Estimates, from a fitted model

# ML-estimated band gap E_g [eV]; ML-estimated enthalpy of formation from the elements [eV atom⁻¹]; ML-estimated static dielectric constant
CsSnBr2.84Cl0.16: 1.9, -1.37, 28.9
Al2Zn2C2O9: 6.1, -2.29, 8.9
TlLaS2: 2.5, -1.71, 21.1
LiTa2Zn3InO10: 4.0, -2.42, 19.2
SbH10C3I: 3.8, -0.11, 4.83
RbSmTe2: 2.2, -1.60, 11.4
K2Ca(SeO3)2: 5.2, -1.89, 7.8
CsNaMoO4 (F-43m): 4.4, -2.21, 6.3
Li1.97Mg0.03O2: 3.0, -1.68, 8.7
Cd4Sb2Br3: 1.9, -0.56, 14.7
Pb0.69Ge0.31S: 1.3, -0.47, 54
PbAlO2I: 3.5, -2.00, 15.0
CsYbCdS3: 2.7, -1.63, 11.0
Zr0.25La0.75ClO0.43: 0.76, -2.78, 13.7
NaZn2GaTe4: 1.7, -0.62, 10.8
SnMo2Se6: 1.0, -0.56, 16.3
Rb4EuI6: 3.1, -1.75, 5.6
SrGe7N10: 2.9, -0.34, 12.7
Sm3Sc3As4S15: 1.6, -1.41, 18.6
CsSn0.86Ge0.14Br3: 1.8, -1.35, 26.7
Br0.16Cl2.84CsPb: 2.9, -1.65, 25.1
Sr2CaMo0.8S0.2O6: 2.7, -2.90, 17.5
Na2In1.85Al0.15SiSe6: 2.7, -0.88, 9.1
AuSr4OF9: 3.3, -3.35, 7.2
LiCo0.96Ni0.04O2: 1.7, -1.75, 12.5
Ba3BiS4Cl: 2.2, -1.90, 16.7
GePt2S6: 1.4, -0.43, 13.2
Ga6As0.05Te9.95Pb (P3121): 1.0, -0.49, 15.3
Bi2Se2.55S0.45 (R-3m): 0.35, -0.31, 89
Na2O11S3Zn (R-3c): 6.6, -1.78, 6.5
TiNiW0.0258S0.0022O3: 2.5, -2.47, 20.2
Rb1.56Ti7NiO16: 2.5, -3.03, 22.7